Surrogate-model predictions

| Compound | Functional | Remark | Result |
|---|---|---|---|
| rhombohedral MgB9N (10-11) grown on tetragonal MgF2 (101) | ML-estimated r2SCAN+rVV10 | - | separation work 0.8 J/m^2 |
| cubic ZrOS (110) grown on antifluorite K2Te (110) | ML-estimated r2SCAN+rVV10 | - | separation work 0.9 J/m^2 |
| tetragonal ZrAl3 (101) grown on cubic RuAl (110) | ML-estimated r2SCAN+rVV10 | - | separation work 3.8 J/m^2 |
| ε-Cu15Si4 (110) grown on C40 NbGe2 (10-10) | ML-estimated r2SCAN+rVV10 | - | separation work 3.1 J/m^2 |
| perovskite GdScO3 (100) grown on zinc-blende AlSb (110) | ML-estimated r2SCAN+rVV10 | - | separation work 1.1 J/m^2 |
| orthorhombic HfSi2 (010) grown on corundum-type Mg4Nb2O9 (0001) | ML-estimated r2SCAN+rVV10 | this method failed a lab check: work of separation | separation work 1.2 J/m^2 |
| YOF (0001)/CuZn (110) interface | ML-estimated r2SCAN+rVV10 | this method failed a lab check: a work of adhesion's change between two substrates | ideal work of separation (W_sep) 0.4 J/m^2 |
| Fd-3m CoAl2O4(111) on P63/mmc WSe2(0001) | ML-estimated r2SCAN+rVV10 | - | separation work 0.3 J/m^2 |
| Pm-3m TiRu(111) on Fd-3m TiW(111) [bcc (111)] | ML-estimated r2SCAN+rVV10 | - | separation work 6.9 J/m^2 |
| β-Ag2MoO4 (111) grown on orthorhombic Ca3SiO (110) | ML-estimated r2SCAN+rVV10 | - | separation work 1.7 J/m^2 |
| Pm-3m VRh3(100) on P4/mmm CoPt(100) | ML-estimated r2SCAN+rVV10 | - | separation work 5.3 J/m^2 |
| orthorhombic SrHfO3 (010) grown on trigonal PtS2 (0001) | ML-estimated r2SCAN+rVV10 | - | separation work 0.6 J/m^2 |
| rhombohedral B13C2 (01-12) grown on trigonal Ag2F (10-10) | ML-estimated r2SCAN+rVV10 | - | separation work 2.9 J/m^2 |
| P63/mmc Mg(0001) on Fm-3m NdSb(100) | ML-estimated r2SCAN+rVV10 | - | separation work 0.9 J/m^2 |
| fcc Au (111) grown on trigonal SnS2 (0001) | ML-estimated r2SCAN+rVV10 | this method failed a lab check: work of separation | separation work 0.5 J/m^2 |
| Ir(001) on TaN(10−10) (tungsten carbide structure) | ML-estimated r2SCAN+rVV10 | this method has passed no lab check, and failed one on pairs that react | ideal work of separation (W_sep) 3.2 J/m^2 |
| tetragonal YB4 (100) grown on monoclinic YTaO4 (010) | ML-estimated r2SCAN+rVV10 | this method failed a lab check: work of separation | separation work 1.1 J/m^2 |
| TaN (10-10) [P-62m] grown on L12 NbIr3 (100) | ML-estimated r2SCAN+rVV10 | - | separation work 4.6 J/m^2 |
| Pm-3m LuMg(110) on Pnma CoB(001) | ML-estimated r2SCAN+rVV10 | - | separation work 4.1 J/m^2 |
| Fm-3m Na2S(111) on F-43m AlSb(111)A | ML-estimated r2SCAN+rVV10 | - | separation work 0.9 J/m^2 |
| trigonal SrGeTeO6 (0001) grown on trigonal MgBr2 (0001) | ML-estimated r2SCAN+rVV10 | - | separation work 0.3 J/m^2 |
| hexagonal NdGa2 (10-12) grown on cubic SrHg (100) | ML-estimated r2SCAN+rVV10 | - | separation work 1.7 J/m^2 |
| rhombohedral Sr2NI (0001) grown on tetragonal Ag2BaGeS4 (100) | ML-estimated r2SCAN+rVV10 | - | separation work 0.6 J/m^2 |
| Cr(110) on BaO(110) (rock salt structure) | ML-estimated r2SCAN+rVV10 | this method failed a lab check: a work of adhesion's change between two substrates | ideal work of separation (W_sep) 1.6 J/m^2 |
| cubic TaC (100) grown on orthorhombic Ru4Si3 (001) | ML-estimated r2SCAN+rVV10 | - | separation work 3.1 J/m^2 |
| hexagonal Tb (10-11) grown on orthorhombic Hf3AlN (021) | ML-estimated r2SCAN+rVV10 | - | separation work 3.1 J/m^2 |
| diamond-structured C (110)/La (001) interface | ML-estimated r2SCAN+rVV10 | this method failed its lab check | ideal work of separation (W_sep) 3.8 J/m^2 |
| cubic Pd3Sn (111) grown on orthorhombic Sr2Ta2O7 (010) | ML-estimated r2SCAN+rVV10 | this method failed a lab check: work of separation | separation work 0.6 J/m^2 |
| Fm-3m Cu(111) on Cmce Ba2PdF6(111) | ML-estimated r2SCAN+rVV10 | this method failed a lab check: work of separation | separation work 0.5 J/m^2 |
| tetragonal BaMoO4 (101) grown on tetragonal ScPO4 (100) | ML-estimated r2SCAN+rVV10 | - | separation work 0.6 J/m^2 |
| tetragonal InGaAs2 (100) [zincblende (110)] grown on PbFCl-type NdSF (001) | ML-estimated r2SCAN+rVV10 | - | separation work 0.6 J/m^2 |
| rock-salt ThSe (100) grown on hexagonal LaSeF (10-14) | ML-estimated r2SCAN+rVV10 | this method failed a lab check: work of separation | separation work 1 J/m^2 |